Formula & Symmetry & Method & max. phononic bandgap width [1/cm] \\
\hline
Ir2RuO6 & P42/mnm, tetragonal & ML-DFT (r2SCAN) & 86 \\